{"formula": "rubidium silver selenide RbAg3Se2", "sg": "P-3m1", "xc": "ML-r²SCAN+rVV10", "vibrational free energy (100 K) [meV/atom]": 5.6}
{"formula": "yttrium vanadium silicide YV2Si3", "sg": "Cmcm", "xc": "ML-DFT (r2SCAN)", "volume [Å³ per atom]": 15.9}
{"formula": "Si17H15N3OS", "sg": "P-1", "xc": "ML-r²SCAN+rVV10 shifted to the HSE06 gap", "birefringence at long wavelengths": 0.207}
{"formula": "Zr3Ti2Pt3", "sg": "P63/mcm", "xc": "ML-r²SCAN+rVV10", "net magnetic moment [μB per atom]": 0.001}
{"formula": "Be2Sc6Lu2Se7S7", "sg": "P-1", "xc": "ML-DFT (r2SCAN)", "vibrational free energy (100 K) [meV/atom]": 35.6}
{"formula": "Fe5CoNi3Au6 intermetallic", "sg": "C2/m", "xc": "ML-DFT (r2SCAN)", "spin polarisation of current [%]": 73}
{"formula": "C4H6FO6Sm", "sg": "C2/m", "xc": "ML-r²SCAN+rVV10 shifted to the HSE06 gap", "onset of direct absorption at 1 per μm [eV]": 6.77}
{"formula": "Mn3RuC4", "sg": "Immm", "xc": "ML-DFT (r2SCAN)", "vibrational free energy (600 K) [meV/atom]": -19}
{"formula": "magnesium zinc molybdenum nitride MgZn2MoN4", "sg": "I-42m", "xc": "ML-r²SCAN+SOC", "r2SCAN gap with the coupling [eV]": 2.03}
{"formula": "ScSiPRh4", "sg": "P3m1", "xc": "ML-DFT (r2SCAN)", "highest plasma frequency [eV]": 4.59}
{"formula": "rhombohedral Ni3Se2(10-11) on cubic AlP(110)", "xc": "ML-r²SCAN+rVV10", "shortest distance across [Å]": 2.23}
{"formula": "Pd5AlSc9ZrLa3", "sg": "Cmm2", "xc": "ML-DFT (PBEsol)", "density [g/cm³]": 5.84}
{"formula": "potassium magnesium oxide K6MgO4", "sg": "P63mc", "xc": "ML-DFT (r2SCAN)", "vibrational free energy (100 K) [meV/atom]": 35.9}
{"formula": "praseodymium manganese protactinium oxide PrMn2PaO8", "sg": "I-4", "xc": "ML-r²SCAN+U shifted to the HSE06 gap", "refractive index at long wavelengths": 2.35}
{"formula": "cubic RbCaF3(110) grown on rhombohedral RbHoS2(10-11)", "xc": "ML-r²SCAN+rVV10 with HSE06 band edges", "remark": "4f levels left out", "conduction offset (film less substrate) [eV]": 1.39}
{"formula": "Sb0.44Se0.56 glass", "xc": "ML-r²SCAN+rVV10", "remark": "a learned potential made the glass", "mean coordination": 2.6}